Properties predicted by machine learning for known or invented materials (not first-principles results).

Ba₂TaCaO₆ (space group Fm3̄m, #225), (3 1 1) surface plane
functional: ML-r²SCAN
surface energy: 0.88 J/m²

Y₈GaNi₅Ge₆ (space group I4̄, #82), (1 0 0) surface plane
functional: ML-r²SCAN
surface energy: 1.36 J/m²

Na₂CuIn₃ (space group Cm, #8), (1 0 1) surface plane
functional: ML-r²SCAN
surface energy: 0.48 J/m²

Mg₃Re₄Al (space group Im3̄m, #229), (1 1 0) surface plane
functional: ML-PBEsol
surface energy: 1.55 J/m²

CoFeSe₃ (space group C2/m, #12), (1 0 1̄) surface plane
functional: ML-r2SCAN+rVV10
surface energy: 0.40 J/m²

Cu3TaS4 (space group P-43m), (100) surface
functional: ML-r2SCAN+rVV10
surface energy: 0.67 J/m²

LaMn2C2 (space group I4/mmm), (301) surface
functional: ML-LDA
surface energy: 1.92 J/m²

Pr₂Ru₂Cu (space group Cmce, #64), (0 2 1) surface plane
functional: ML-r²SCAN
surface energy: 1.23 J/m²

Ba₃BeTi₄O₁₂ (space group C2, #5), (3 1 1̄) surface plane
functional: ML-r²SCAN
surface energy: 0.99 J/m²

LaSnSi (space group P2₁3, #198), (1 0 0) surface plane
functional: ML-r²SCAN
surface energy: 0.60 J/m²

RhTa₃S₆ (space group P6₃22, #182), (112̄1) surface plane
functional: ML-r²SCAN
surface energy: 1.16 J/m²

ZrPdGa (space group P6̄m2, #187), (202̄3) surface plane
functional: ML-PBEsol
surface energy: 1.83 J/m²

AsClF2 (space group Ama2), (140) surface
functional: ML-r²SCAN
surface energy: 0.05 J/m²

Rb₂LaSbSe₄ (space group P2/c, #13), (2 0 1) surface plane
functional: ML-r2SCAN+rVV10
surface energy: 0.35 J/m²

Sr₂(GeN₂)F₂ (space group P3̄1m, #162), (101̄1) surface plane
functional: ML-r2SCAN+rVV10
surface energy: 0.92 J/m²

CuPdO₂ (space group C2/m, #12), (2 0 1̄) surface plane
functional: ML-r²SCAN
surface energy: 0.97 J/m²